39.9La₂O₃–60.1SiO₂ glass (mol%) was studied in ML-r²SCAN+rVV10 (remark: a learned potential made the glass), where its gravimetric density equals 4.95 g/cm3.

a silica(001) [I4̄2d]/tetragonal silver aluminum selenide (101) junction, lattice match 2 was studied in ML-r²SCAN+rVV10 with HSE06 band edges, where its band offset VBM(film) − VBM(substrate) equals -3.64 eV.

orthorhombic Ba₂TiSiP₄ (space group Fddd, orthorhombic) was studied in ML-HSE06, where its electronic contribution to the dielectric constant equals 8.8.

hexagonal Er₂FeIr₃ (space group P6₃/mmc, hexagonal) was studied in ML-r2SCAN (remark: 4f levels left out), where its estimated band gap equals 0.00 eV.

Within ML-r²SCAN+rVV10, the tetragonal titanium aluminide (110)/cubic rubidium iodide (100) interface (remark: this method failed a lab check) is found to have a work of separation of 0.42 J m-2.

Within ML-r²SCAN+rVV10, the ruthenium(0001)–B-terminated aluminium diboride-type zirconium diboride (0001) interface (remark: this method failed a lab check) is found to have a work of separation of 5.66 J m-2.

Within ML-HSE06, the (101) tetragonal KP₂ surface (space group P4₃2₁2, tetragonal) (from the bulk band edges) is found to have an ionization energy of 3.77 eV.

the (101̄) triclinic Mg₄In₅Ga surface (space group P1̄, triclinic) was studied in ML-r2SCAN, where its H adsorption energy (r2SCAN) equals 0.12 eV.

Within ML-r2SCAN, tetragonal TiV₄Ir₅ (space group P4/mmm, tetragonal) is found to have a plasma frequency of 5.13 eV.

Within ML-r²SCAN+rVV10, orthorhombic Sr₂CdSbP (space group Cmc2₁, orthorhombic) (remark: without LO-TO splitting) is found to have a highest-frequency Γ mode without LO–TO splitting of 270 cm⁻¹.

orthorhombic InGaO₃ (space group Cmc2₁, orthorhombic) was studied in ML-r²SCAN+rVV10 (remark: without LO-TO splitting), where its highest-frequency Γ mode without LO–TO splitting equals 715 cm⁻¹.

Ta₃₅Se₅₈S₇ glass was studied in ML-r2SCAN (remark: a learned potential made the glass), where its static dielectric constant ε0 equals 16.5.

the a-SiO₂/a-HfO₂ interface with Yb–Ba oxide interlayer (cation ratio 75:25) was studied in ML-r2SCAN (remark: a learned potential made the glass; this method failed a lab check; the HfO2 is largely crystalline), where its Vt shift equals -0.629 V.

the hexagonal Zr₃Al₃C₅(0001)/PdSn₄(010) [Ccce] interface was studied in ML-r²SCAN+rVV10 (remark: this method failed a lab check), where its work of separation equals 1.80 J m-2.

the (016) monoclinic ScTaB₄ surface (space group P2/m, monoclinic) was studied in ML-r2SCAN, where its E_surf equals 2.85 J m-2.

rhombohedral Sc₂Rh₄ZnGe (space group R3, rhombohedral) was studied in ML-r2SCAN, where its bulk modulus B0 equals 173 GPa.

The (010) surface of AgIn2SbS2 (space group Cc) was studied in ML-r²SCAN+rVV10, where its ionization energy equals 5.30 eV.

Within ML-r2SCAN, the (210) surface of Mg2Pt3O8 (space group P4332) is found to have an ionization energy of 5.68 eV.

Within ML-r2SCAN, a dilute Zr solute in Nb (space group Pm-3n) is found to have an enthalpy of solution from the pure element of 0.36 eV.

cubic Pt₂GaAl (space group Fm3̄m, cubic) was studied in ML-r2SCAN, where its estimated band gap equals 0.00 eV.

the a-SiO₂/a-HfO₂ interface with Sr–Ti oxide interlayer (cation ratio 50:50) was studied in ML-r2SCAN (remark: a learned potential made the glass; this method failed a lab check; the HfO2 is largely crystalline), where its Vt shift equals -0.628 V.

Within ML-r²SCAN+rVV10, Nd2ScInO6 (space group Pnnm) is found to have a hole effective mass mh* of 1.86 m_0.

Within ML-r²SCAN+rVV10, the hexagonal PtSb(101̄0)/cubic ScPd₃(111) interface (remark: this method failed a lab check) is found to have a work of separation of 2.31 J m-2.

tetragonal Ca₄OF₆ (space group P4₂/nmc, tetragonal) was studied in ML-DD-RSH-CAM with spin-orbit coupling, where its estimated band gap equals 9.61 eV.

Within ML-r²SCAN+rVV10 with HSE06 band edges, an α-Al(100)/β-BaCu₄S₃(010) stack, lattice match 2 (remark: this method failed a lab check) is found to have a ΦBn of 0.27 eV.

Within ML-r²SCAN+rVV10, amorphous La43Ti43Mo9Bi5 oxide (remark: a learned potential made the glass) is found to have a gravimetric density of 5.51 g/cm3.

Within ML-r2SCAN, cubic LiMoOsAl (space group F4̄3m, cubic) is found to have an estimated band gap of 0.00 eV.

Nb in dilute solid solution in hexagonal cobalt (space group P6/mmm, hexagonal) was studied in ML-r2SCAN, where its enthalpy of solution from the pure element equals 0.10 eV.

monolayer GaS on Td-WTe2 was studied in ML-r²SCAN+rVV10, where its work per unit area to rigidly separate the interface equals 0.24 J m-2.

2L-CaSb was studied in ML-r²SCAN+rVV10 (remark: this method failed a lab check), where its work of separation equals 0.337 J m-2.

the largely disordered IrSc/amorphous alumina interface was studied in ML-r2SCAN (remark: a learned potential made the glass), where its unrelaxed Wad equals 4.22 J m-2.

Within ML-HSE06, trigonal PbTiTeO₆ (space group P312, trigonal) is found to have an estimated band gap of 2.78 eV.